Values estimated by a neural network for possibly hypothetical materials (not simulated directly).

At the ML-r2SCAN meta-GGA level, Be4OTe3(010) surface (space group Pmn2_1) shows a VBM depth below vacuum of 5.4 eV.
At the ML-r2SCAN meta-GGA level, Mg19C3N7S2I (space group P63/mmc) (at 300 K) shows a phonon thermal conductivity of the isotopically pure crystal of 4 W m⁻¹ K⁻¹.
At the ML-r2SCAN meta-GGA level, the La-Mg-In compound La3MgIn2 (space group P4/mmm) shows an E_form of -0.5 eV/atom.
At the ML-r²SCAN+rVV10 level, the Sc-Ga-Hf compound Sc3Ga4Hf2 (space group Cccm) shows a B0 of 100 GPa.
At the ML-r²SCAN+rVV10 with HSE06 band edges level, I4/mmm La2O2Te(103) on F-43m BAs(110) shows a VBO (film relative to the substrate) of -0.1 eV.
According to ML-RPBE, the (001) surface of Nb4Mg3 (space group Cmcm) has an energy of carbon adsorption with the revised Perdew–Burke–Ernzerhof (RPBE) functional of 3.0 eV.
At the ML-r²SCAN+rVV10 with HSE06 band edges level, interstitial H in BaLuHf4InS12 (space group R-3m) (in the growth that favours it most) (remark: further charges may be stable) shows a formation energy with the Fermi level at midgap of 0.8 eV.
According to ML-r2SCAN meta-GGA, YMg2Co2Si2Ge (space group Cmce) has an E_form of -0.5 eV/atom.